Surrogate-model predictions

Task: estimate the estimated r2SCAN+rVV10 result for In(101) (I4/mmm) deposited on BaAl2Te4(100) (P4/nbm) (remark: this method failed a lab check: work of separation).
Answer: ideal work of separation 0.26 J m-2

Task: estimate the estimated r2SCAN+rVV10 result for CoGa3(001) (P42/mnm) deposited on KGa3(112) (I-4m2) (remark: this method failed a lab check: work of separation).
Answer: ideal work of separation 2 J m-2

Task: estimate the estimated r2SCAN+rVV10 result for BeTe(110) (F-43m) deposited on Ca3GeO(121) (Imma).
Answer: ideal work of separation 0.81 J m-2

Q: What does estimated r2SCAN+rVV10 give for CdTe(100) (F-43m) deposited on Ca4Sb2O(001) (I4/mmm)?
A: The ideal work of separation is 0.7 J m-2.